Estimates for ideal, clean interfaces

| crystal | theory | remark | result |
|---|---|---|---|
| Ag(111) bonded to CoSi(110) (FeSi type) | ML-estimated r2SCAN+rVV10 | this method has passed no lab check, and failed one on pairs that react | interfacial cleavage energy 2.1 J/m² |
| tetragonal Ti₂N(110)/tetragonal TaAs(103) | ML-estimated r2SCAN+rVV10 | - | work of separation (WoS) 3.3 J/m² |
| hcp Lu(101̄1)/fcc Pt(100) | ML-estimated r2SCAN+rVV10 | - | work of separation (WoS) 6 J/m² |
| Im-3m Nb(110) on Pnma Ca3SiO(001) | ML-estimated r2SCAN+rVV10 | this method failed a lab check: work of separation | work of separation (WoS) 1.1 J/m² |
| TaN(101̄1) [P6̄m2]/tetragonal NbPd₃(101) | ML-estimated r2SCAN+rVV10 | - | work of separation (WoS) 4.4 J/m² |
| NiAl(110) bonded to YTaO₄(010) (M′-fergusonite type) | ML-estimated r2SCAN+rVV10 | this method failed a lab check: a work of adhesion's change between two substrates | interfacial cleavage energy 0.7 J/m² |
| Al(111) bonded to GeO₂(0001) (quartz structure) | ML-estimated r2SCAN+rVV10 | this method failed a lab check: a work of adhesion's change between two substrates | interfacial cleavage energy 0.3 J/m² |
| monoclinic TaTe₂(201̄)/cubic Fe₄N(111) | ML-estimated r2SCAN+rVV10 | - | work of separation (WoS) 1.7 J/m² |
| tetragonal CuGaS₂(110)/rhombohedral Bi₂Te₃(0001) | ML-estimated r2SCAN+rVV10 | - | work of separation (WoS) 0.3 J/m² |
| orthorhombic MgGeN₂(010)/orthorhombic ZnGeN₂(010) | ML-estimated r2SCAN+rVV10 | - | work of separation (WoS) 4.3 J/m² |
| P63/mmc Cr2AlC(0001) on Pnma BaCu2Se2(001) | ML-estimated r2SCAN+rVV10 | this method failed a lab check: work of separation | work of separation (WoS) 2.9 J/m² |
| fcc Pt(100)/bcc K(100) | ML-estimated r2SCAN+rVV10 | - | work of separation (WoS) 2 J/m² |
| Tl(0001) bonded to RuB₂(210) (ruthenium diboride type) | ML-estimated r2SCAN+rVV10 | this method has passed no lab check, and failed one on pairs that react | interfacial cleavage energy 1.6 J/m² |
| tetragonal TiAl₃(001)/tetragonal ZnGa₂Te₄(100) | ML-estimated r2SCAN+rVV10 | this method failed a lab check: work of separation | work of separation (WoS) 1.3 J/m² |
| orthorhombic RuB₂(110)/tetragonal MoSi₂(110) | ML-estimated r2SCAN+rVV10 | - | work of separation (WoS) 3.6 J/m² |
| orthorhombic Si₂N₂O(100)/monoclinic ScAl₃N₄(010) [wurtzite (11-20)] | ML-estimated r2SCAN+rVV10 | - | work of separation (WoS) 3.2 J/m² |